Estimates for ideal, clean interfaces

CuI(10-10) [P6_3mc] on top of Bi2Se3(0001) [R-3m] | surrogate r²SCAN+rVV10 | ideal work of separation (W_sep): 0.33 J m⁻²
Ti3SiC2(0001) [P6_3/mmc] on top of MoO2(101) [P4_2/mnm] | surrogate r²SCAN+rVV10 | ideal work of separation (W_sep): 4.24 J m⁻²
YbSi2(11-21) [P6/mmm] on top of ThTe(111) [Pm-3m] | surrogate r²SCAN+rVV10 | ideal work of separation (W_sep): 2.41 J m⁻²
Pnnm InS(010) on R-3m KBiS2(10-14) | surrogate r²SCAN+rVV10 | ideal work of separation (W_sep): 0.91 J m⁻²
CaZrO3(001) [Pnma] on top of RbLaO2(10-14) [R-3m] | surrogate r²SCAN+rVV10 | ideal work of separation (W_sep): 0.62 J m⁻²
ScB2(10-11) [P6/mmm] on top of KO(010) [Cmce] | surrogate r²SCAN+rVV10 (remark: this method failed a lab check: work of separation) | ideal work of separation (W_sep): 2.6 J m⁻²
Sn(101) [I4_1/amd] on top of Pd2B(101) [Pnnm] | surrogate r²SCAN+rVV10 | ideal work of separation (W_sep): 2.17 J m⁻²
Ti(0001)/OsB2(110) interface | surrogate r²SCAN+rVV10 (remark: this method has passed no lab check, and failed one on pairs that react) | separation work: 5.48 J m⁻²
LuPd(100) [Pm-3m] on top of ZnTe(100) [F-43m] | surrogate r²SCAN+rVV10 (remark: this method failed a lab check: work of separation) | ideal work of separation (W_sep): 1.83 J m⁻²
ScPt3(100) [Pm-3m] on top of La2Si2O7(001) [P2_1/c] | surrogate r²SCAN+rVV10 (remark: this method failed a lab check: work of separation) | ideal work of separation (W_sep): 1.37 J m⁻²
Ti5Si3(10-10) [P6_3/mcm] on top of Ta(100) [Im-3m] | surrogate r²SCAN+rVV10 | ideal work of separation (W_sep): 4.21 J m⁻²
ScGe(001) [Cmcm] on top of As2Te3(001) [C2/m] | surrogate r²SCAN+rVV10 (remark: this method failed a lab check: work of separation) | ideal work of separation (W_sep): 1.1 J m⁻²
Co(0001)/Mo5Si3(101) interface | surrogate r²SCAN+rVV10 (remark: this method has passed no lab check, and failed one on pairs that react) | separation work: 4.1 J m⁻²
KNdTe2(10-14) [R-3m] on top of RuSb2(110) [Pnnm] | surrogate r²SCAN+rVV10 | ideal work of separation (W_sep): 0.52 J m⁻²
Pm-3m TaIr3(111) on I4/mmm Y2BiO2(001) | surrogate r²SCAN+rVV10 | ideal work of separation (W_sep): 3.33 J m⁻²
HgCdTe2(100) [P-4m2] [zincblende (110)] on top of YBO3(100) [Cmcm] | surrogate r²SCAN+rVV10 | ideal work of separation (W_sep): 0.85 J m⁻²
LaS(100) [Fm-3m] on top of LaCuO2(01-12) [R-3m] | surrogate r²SCAN+rVV10 (remark: this method failed a lab check: work of separation) | ideal work of separation (W_sep): 0.93 J m⁻²
P63/mmc Zn(0001) on P21/c Pd7Se2(001) | surrogate r²SCAN+rVV10 | ideal work of separation (W_sep): 2.45 J m⁻²
FeRh(110) [Pm-3m] on top of Cu2CdSiTe4(110) [I-42m] | surrogate r²SCAN+rVV10 (remark: this method failed a lab check: work of separation) | ideal work of separation (W_sep): 1.69 J m⁻²
ScF3(110) [Pm-3m] on top of BaTiO3(11-20) [R3m] | surrogate r²SCAN+rVV10 | ideal work of separation (W_sep): 2.27 J m⁻²
YbHg(111) [Pm-3m] on top of SrS(100) [Fm-3m] | surrogate r²SCAN+rVV10 (remark: this method failed a lab check: work of separation) | ideal work of separation (W_sep): 0.83 J m⁻²
Na(110) [Im-3m] on top of MgRh2O4(110) [Fd-3m] | surrogate r²SCAN+rVV10 (remark: this method failed a lab check: work of separation) | ideal work of separation (W_sep): 2.67 J m⁻²
Pt3Si(11-1) [C2/m] on top of BaMg2Bi2(0001) [P-3m1] | surrogate r²SCAN+rVV10 (remark: this method failed a lab check: work of separation) | ideal work of separation (W_sep): 1.97 J m⁻²
Pm-3m AuZn(110) on Fmmm Rb2P3(001) | surrogate r²SCAN+rVV10 (remark: this method failed a lab check: work of separation) | ideal work of separation (W_sep): 0.54 J m⁻²
SrSb2O6(11-20) [P-31m] on top of SrZn2P2(0001) [P-3m1] | surrogate r²SCAN+rVV10 | ideal work of separation (W_sep): 0.87 J m⁻²
Ir3Si(001) [I4/mcm] on top of Bi2GeTe4(0001) [R-3m] | surrogate r²SCAN+rVV10 (remark: this method failed a lab check: work of separation) | ideal work of separation (W_sep): 1.7 J m⁻²
In(110) [I4/mmm] on top of NiSi(011) [Pnma] | surrogate r²SCAN+rVV10 | ideal work of separation (W_sep): 1.7 J m⁻²
Ta(110) [Im-3m] on top of CdS(0001)A [P6_3mc] | surrogate r²SCAN+rVV10 (remark: this method failed a lab check: work of separation) | ideal work of separation (W_sep): 3 J m⁻²
MgCN2(01-12) [R-3m] on top of MgTe2(100) [Pa-3] | surrogate r²SCAN+rVV10 | ideal work of separation (W_sep): 0.39 J m⁻²
NiS(02-21) [R3m] on top of Ta2N(10-10) [P-31m] | surrogate r²SCAN+rVV10 | ideal work of separation (W_sep): 3.25 J m⁻²
Nb2C(201) [Pnma] on top of Ru(10-11) [P6_3/mmc] | surrogate r²SCAN+rVV10 | ideal work of separation (W_sep): 4.79 J m⁻²
Pm-3m NiAl(111) on P63/mmc NiSb(10-10) | surrogate r²SCAN+rVV10 | ideal work of separation (W_sep): 2.03 J m⁻²